{"formula": "amorphous SiO2/HfO2 with an oxide layer of Tl", "xc": "ML-DFT-r2SCAN", "remark": "a learned potential made the glass; this method failed a lab check; the HfO2 is largely crystalline", "threshold shift [V]": -1.157}
{"formula": "(Gd,Ho)Ox-inserted amorphous SiO2/HfO2 (inserted cations: 50% Gd, 50% Ho)", "xc": "ML-DFT-r2SCAN", "remark": "a learned potential made the glass; this method failed a lab check; the HfO2 is largely crystalline", "threshold shift [V]": -0.389}